Predictions of a model fitted to DFT for materials that may not exist.

Calculations on the Cu(100) [Fm3̄m]/ZnAl₂Te₄(001) [I4̄] interface with ML-r2SCAN+rVV10 (remark: this method failed a lab check) yield a separation work of 1.33 J/m^2. With ML-r2SCAN+rVV10, we obtain for the HfTe₅(010) [Cmcm]/Ba₂CaWO₆(112) [I4/m] interface (remark: this method failed a lab check) a separation work of 0.37 J/m^2. Calculations on the As₂Te₃(001) [C2/m]/TaN(100) [Fm3̄m] interface with ML-r2SCAN+rVV10 (remark: this method failed a lab check) yield a separation work of 1.20 J/m^2. With ML-r2SCAN+rVV10, we obtain for the La(0001) [P6₃/mmc]/Ni₃Si(111) [Pm3̄m] interface (remark: this method failed a lab check) a separation work of 3.17 J/m^2. Calculations on P-3m1 SrMg2As2(0001) on R3m GeTe(11-20) with ML-r2SCAN+rVV10 (remark: this method failed a lab check) yield a separation work of 0.62 J/m^2. With ML-r2SCAN+rVV10, we obtain for the Sr₃GeO(010) [Pnma]/Nb₂GaC(0001) [P6₃/mmc] interface, coincidence cell 2 (remark: this method failed a lab check) a separation work of 1.89 J/m^2. Calculations on the Nb₄AlC₃(0001) [P6₃/mmc]/ZrN(100) [Fm3̄m] interface with ML-r2SCAN+rVV10 (remark: this method failed a lab check) yield a separation work of 2.68 J/m^2. Calculations on the FeNi₃(100) [Pm3̄m]/Co₂Al₉(001) [P2₁/c] interface with ML-r2SCAN+rVV10 (remark: this method failed a lab check) yield a separation work of 4.71 J/m^2. With ML-r2SCAN+rVV10, we obtain for R-3c PrAlO3(11-20) on F-43m CdS(110) (remark: this method failed a lab check) a separation work of 0.83 J/m^2. Calculations on the PrPt₂(111) [Fd3̄m]/Ge(100) [Fd3̄m] interface, coincidence cell 4 with ML-r2SCAN+rVV10 (remark: this method failed a lab check) yield a separation work of 2.69 J/m^2. Calculations on the Th₃N₄(0001) [R3̄m]/LaCd(111) [Pm3̄m] interface with ML-r2SCAN+rVV10 (remark: this method failed a lab check) yield a separation work of 1.61 J/m^2. Calculations on the WC(101̄0) [P6̄m2]/Sr₂Ta₂O₇(010) [Cmcm] interface with ML-r2SCAN+rVV10 (remark: this method failed a lab check) yield a separation work of 0.59 J/m^2. With ML-r2SCAN+rVV10, we obtain for P-3m1 BaMg2Bi2(0001) on Fm-3m BaTe(100) (remark: this method failed a lab check) a separation work of 0.65 J/m^2. Calculations on the In(001) [I4/mmm]/ZnGeAs₂(110) [I4̄2d] interface with ML-r2SCAN+rVV10 (remark: this method failed a lab check) yield a separation work of 0.84 J/m^2. With ML-r2SCAN+rVV10, we obtain for Fm-3m ZrO2(110) on P-4m2 AlInP2(112) [zincblende (110)], fit 2 (remark: this method failed a lab check) a separation work of 1.28 J/m^2. Calculations on the Ba₂ZrS₄(001) [I4/mmm]/HfSi₂(001) [Cmcm] interface, coincidence cell 4 with ML-r2SCAN+rVV10 (remark: this method failed a lab check) yield a separation work of 0.83 J/m^2.